Estimated by a model fitted to DFT

## W (100) [Pm-3n] on a trigonal Pd₃P₂S₈ (0001) substrate
ML-r²SCAN+rVV10 results
remark: this method failed a lab check: work of separation
work of separation: 1.82 J/m²

## Im-3m Ra(110) on Fm-3m PtSn2(110)
ML-r²SCAN+rVV10 results
work of separation: 1.55 J/m²

## orthorhombic CaSnO₃ (100) on an orthorhombic LaGaO₃ (100) substrate
ML-r²SCAN+rVV10 results
work of separation: 3.31 J/m²

## orthorhombic Nb₂B₃ (010) on an orthorhombic ScSi (111) substrate
ML-r²SCAN+rVV10 results
work of separation: 3.26 J/m²

## tetragonal MnO₂ (100) on a tetragonal CuInSe₂ (101) substrate
ML-r²SCAN+rVV10 results
work of separation: 0.8 J/m²

## Pm-3m CuAu3(110) on P-3m1 Ba3MgNb2O9(10-12)
ML-r²SCAN+rVV10 results
remark: this method failed a lab check: work of separation
work of separation: 1.22 J/m²

## tetragonal In (101) on a hexagonal YbSi₂ (11-20) substrate
ML-r²SCAN+rVV10 results
work of separation: 1.09 J/m²

## cubic YAg (110) on an orthorhombic BaMgF₄ (010) substrate
ML-r²SCAN+rVV10 results
remark: this method failed a lab check: work of separation
work of separation: 0.75 J/m²